Machine-learning estimates for known or invented materials (not simulated directly)

With ML-r²SCAN, we obtain for an AcIr$_3$Pt$_2$(21$\bar{3}$1) slab (#191) an E$_{vac}$ − E$_F$ of 4.35 eV.
With ML-r2SCAN with HSE06 band edges, we obtain for a Cs substitutional on Ba in BaGa$_2$Ge$_2$O$_8$ (#14) (at the chemical potential limit most favorable to the defect) (remark: further charges may be stable) a formation energy for E$_F$ in the middle of the band gap of 1.35 eV.
Calculations on F-43m GaN(110) on Fm-3m RbH(110), fit 2 with ML-r2SCAN+rVV10 with HSE06 band edges yield a valence band offset of GaN with respect to RbH of 0.90 eV.
Calculations on AcSc$_2$Po$_2$SbSe$_2$ (#148) with ML-r2SCAN+rVV10 yield a predicted bandgap of 0.52 eV.
With ML-r2SCAN+U, we obtain for Cs$_4$CdNi$_3$F$_{12}$ (#166) a CBM effective mass of 11.0 m0.
Calculations on the Sb(0001)–monolayer MoSSe (S side down) interface with ML-r2SCAN+rVV10 yield an energy per unit area to separate the interface into unrelaxed slabs of 0.26 J m-2.
Calculations on Mg$_2$PbGeP$_4$ (#82) with ML-r²SCAN yield a static dielectric constant of 12.5.
With ML-r²SCAN, we obtain for Sr2Ag8SeSOF6 (P-1) (remark: without LO-TO splitting) a highest optical phonon frequency at Γ of 442 cm^-1.
Calculations on Cs$_3$GdSc$_2$O$_6$ (#12) with ML-r2SCAN+rVV10 yield a r2SCAN-BTE orientationally averaged lattice thermal conductivity at room temperature in the isotopically pure limit of 3.9 W/mK.
With ML-r2SCAN+rVV10, we obtain for an AcOCl(001) slab (#129) an ionisation energy of 7.12 eV.
Calculations on Si(111) covered by ScSn$_2$, with Sc segregation with ML-r²SCAN yield an interface energy per unit area of 0.05 J m-2.
Calculations on amorphous Hf50B32Fe18 oxynitride with 50% N with ML-r2SCAN+rVV10 (remark: a learned potential made the glass) yield an energy of formation from the elements of -2.14 eV atom⁻¹.
With ML-r2SCAN+rVV10 with HSE06 band edges, we obtain for Y$_3$TaO$_7$(010) [C222$_1$] with an YNi$_2$(100) [Fd$\bar{3}$m] overlayer, fit 2 (remark: this method failed a lab check) an electron injection barrier of 0.51 eV.
Calculations on 72.8HfO$_2$–14.4SiO$_2$–10.3TiO$_2$–2.6Ta$_2$O$_5$ glass (mol%) with ML-r2SCAN with HSE06's shift (remark: a learned potential made the glass; this method failed a lab check) yield a predicted Tauc-plot optical bandgap of 4.44 eV.
Calculations on Sr$_2$HgP$_2$ (#139) with ML-PBEsol yield a predicted bandgap of 0.20 eV.
With ML-r²SCAN, we obtain for LaCo$_2$Ru (#166) a predicted bandgap of 0.00 eV.